Surrogate-model predictions

At the ML-r²SCAN+rVV10 level, P63/mmc Nb2GaC(0001) on P-3m1 Nd2O2S(0001) (remark: this method failed a lab check: work of separation) shows a W_sep of 2.05 J/m2. At the ML-r²SCAN+rVV10 level, R-3c LaAlO3(11-20) on R-3c NdAlO3(10-14) shows a W_sep of 3.64 J/m2. At the ML-r²SCAN+rVV10 level, Im-3m Nb(110) on Pm-3m BaSnO3(110) (remark: this method failed a lab check: work of separation) shows a W_sep of 3.35 J/m2. At the ML-r²SCAN+rVV10 level, Pm-3m PrMg(110) on P6/mmm AlB2(0001) shows a W_sep of 3.21 J/m2.